Estimated by a model fitted to DFT

{"compound": "film of Cd(0001) on Hf₃Si₂(100)", "method": "ML-estimated r2SCAN+rVV10", "work of separation [J/m²]": 2.16}
{"compound": "Fm-3m Rb2PtCl6(110) on Cmc21 Ag2GeS3(100)", "method": "ML-estimated r2SCAN+rVV10", "work of separation [J/m²]": 0.2}
{"compound": "film of YbSi₂(112̄1) on Bi₂O₂Se(101)", "method": "ML-estimated r2SCAN+rVV10", "remark": "this method failed a lab check: work of separation", "work of separation [J/m²]": 1.27}
{"compound": "film of PtSi(100) on Zr₅Te₆(101̄0)", "method": "ML-estimated r2SCAN+rVV10", "work of separation [J/m²]": 1.76}
{"compound": "P63/mmc Zn(10-10) on P63/mmc BaAgSb(10-10)", "method": "ML-estimated r2SCAN+rVV10", "remark": "this method failed a lab check: work of separation", "work of separation [J/m²]": 1}
{"compound": "Pnma MgB4(100) on R-3c AlF3(10-11)", "method": "ML-estimated r2SCAN+rVV10", "work of separation [J/m²]": 0.76}
{"compound": "film of ZrRh₃(100) on LiZn(100)", "method": "ML-estimated r2SCAN+rVV10", "work of separation [J/m²]": 3.31}
{"compound": "Fm-3m HoTe(100) on Pnnm RuP2(101)", "method": "ML-estimated r2SCAN+rVV10", "remark": "this method failed a lab check: work of separation", "work of separation [J/m²]": 1.95}
{"compound": "F-43m BeTe(110) on P-3m1 CaMg2Bi2(0001)", "method": "ML-estimated r2SCAN+rVV10", "work of separation [J/m²]": 0.46}
{"compound": "P4/mbm Hf3Ge2(111) on R-3m RbLuS2(10-11)", "method": "ML-estimated r2SCAN+rVV10", "remark": "this method failed a lab check: work of separation", "work of separation [J/m²]": 1.08}
{"compound": "film of NaBr(100) on cubic GaN(110)", "method": "ML-estimated r2SCAN+rVV10", "work of separation [J/m²]": 0.39}
{"compound": "film of Y₂C₃(100) on SrCuAs(101̄0)", "method": "ML-estimated r2SCAN+rVV10", "remark": "this method failed a lab check: work of separation", "work of separation [J/m²]": 1.39}